Properties predicted by machine learning (not first-principles results):

Calculations on BaSnN2 (I-42d) with ML-r2SCAN (remark: without LO-TO splitting) yield a top optical phonon of 673 cm⁻¹.